Machine-learning estimates, not calculations

Formula	Functional	Remark	Work of separation [J/m²]
Pm-3m RuAl(110) on Pbcn AlTaO4(001)	surrogate r2SCAN+rVV10	this method failed a lab check: work of separation	1.34
Fm-3m LuS(100) on F-43m ZnTe(100)	surrogate r2SCAN+rVV10	this method failed a lab check: work of separation	0.78
orthorhombic BaPd(010)/rhombohedral AgScO2(11-20)	surrogate r2SCAN+rVV10	this method failed a lab check: work of separation	1.15
oP10-CrB4(001)/tetragonal W2B(211)	surrogate r2SCAN+rVV10	-	5.1
cubic CoGa(110)/cubic TaIr3(111)	surrogate r2SCAN+rVV10	-	4.11
P6/mmm TaB2(10-12) on P63/mmc Mo2GaC(0001)	surrogate r2SCAN+rVV10	-	4.46
orthorhombic RuB2(001)/CaF2-type NiSi2(110)	surrogate r2SCAN+rVV10	-	3.14
interface between Pd(111) and PbO(001)	surrogate r2SCAN+rVV10	this method failed a lab check: a work of adhesion's change between two substrates	1.32
monoclinic Cu6Sn5(100)/cubic CoAl(110)	surrogate r2SCAN+rVV10	-	2.52
bct In(110)/rutile-type RuO2(100)	surrogate r2SCAN+rVV10	-	1.65
monoclinic Co2Al9(001)/tetragonal WB(001)	surrogate r2SCAN+rVV10	-	4.07
cubic YZn(100)/SiO2(110) (I-42d)	surrogate r2SCAN+rVV10	this method failed a lab check: work of separation	3.13